Machine-learning estimates, not calculations

{"formula": "c-boron nitride", "case": "B-site Nb neighboring N-site O", "xc": "ML-predicted HSE06", "binding energy for EF at midgap (positive means attraction) [eV]": 0.39}
{"formula": "ordered ferroelectric HZO", "case": "diffusion of interstitial Ca, doubly positive", "xc": "ML-r2SCAN", "migration barrier [eV]": 2.13}
{"formula": "polar orthorhombic hafnium oxide", "sg": "Pca2₁", "case": "Hf-site In neighboring a Fe interstitial", "xc": "surrogate HSE06", "binding energy for Fermi level at the host's own trapped hole's level (positive means attraction) [eV]": 0.66}
{"formula": "zinc-blende CdTe", "sg": "F-43m", "case": "Mo on Cd's site next to a vacancy of Te", "xc": "surrogate HSE06", "binding energy for neutral pair from neutral constituents (positive means attraction) [eV]": 0.47}
{"formula": "c-indium oxide", "case": "In-site Sr neighboring an In vacancy defect", "xc": "ML-predicted HSE06", "binding energy for EF at the CBM (positive means attraction) [eV]": -0.65}
{"formula": "4H-silicon carbide", "case": "C-site N neighboring C-site Ti", "xc": "ML-estimated HSE06", "remark": "shallow levels aren't counted", "(+3/+2) CTL above the VBM [eV]": 0.06}
{"formula": "zinc-blende GaAs", "sg": "F-43m", "case": "Mo on Ga's site next to Y on Ga's site", "xc": "ML-HSE06", "binding energy for neutral pair from neutral constituents (positive means attraction) [eV]": 0.1}
{"formula": "bulk 2H-molybdenum disulfide", "case": "diffusion of interstitial H, singly negative", "xc": "ML-r2SCAN", "migration barrier [eV]": 0.65}